Predictions of a model fitted to DFT for materials that may not exist.

1L Bi₂Te₃ contacted by NbSe₂ | ML-r2SCAN+rVV10 | unrelaxed separation energy per unit area 0.3 J m-2
monolayer InSe on Ru(0001) | ML-r2SCAN+rVV10 | unrelaxed separation energy per unit area 1.5 J m-2
1L α-In₂Se₃ (tetrahedral In down) contacted by NbSe₂ | ML-r2SCAN+rVV10 | unrelaxed separation energy per unit area 0.2 J m-2
1L α-In₂Se₃ (tetrahedral In down) contacted by TiC (100) | ML-r2SCAN+rVV10 | unrelaxed separation energy per unit area 0.3 J m-2
monolayer WSSe (Se side down) on In(101) | ML-r2SCAN+rVV10 | unrelaxed separation energy per unit area 0.4 J m-2
1L HfS₂ contacted by NbN (100) | ML-r2SCAN+rVV10 | unrelaxed separation energy per unit area 1.5 J m-2
1L WS₂ contacted by In (001) | ML-r2SCAN+rVV10 | unrelaxed separation energy per unit area 0.4 J m-2
1L ZrS₃ contacted by Ti₃C₂Cl₂ | ML-r2SCAN+rVV10 | unrelaxed separation energy per unit area 0.3 J m-2
1L α-In₂Se₃ (octahedral In down) contacted by HfN (100) | ML-r2SCAN+rVV10 | unrelaxed separation energy per unit area 2.5 J m-2
monolayer SnS on Fe(100) | ML-r2SCAN+rVV10 | unrelaxed separation energy per unit area 3.1 J m-2
1L MoTe₂ contacted by Ti (0001) | ML-r2SCAN+rVV10 | unrelaxed separation energy per unit area 1.6 J m-2
monolayer GaTe on TaSe2 | ML-r2SCAN+rVV10 | unrelaxed separation energy per unit area 0.3 J m-2
1L ZrSe₂ contacted by VSe₂ | ML-r2SCAN+rVV10 | unrelaxed separation energy per unit area 0.3 J m-2
monolayer WSi2N4 on Ru(10-10) | ML-r2SCAN+rVV10 | unrelaxed separation energy per unit area 0.6 J m-2
1L antimonene contacted by NbN (100) | ML-r2SCAN+rVV10 | unrelaxed separation energy per unit area 1.4 J m-2
monolayer MoSSe (Se side down) on Mg(0001) | ML-r2SCAN+rVV10 | unrelaxed separation energy per unit area 0.5 J m-2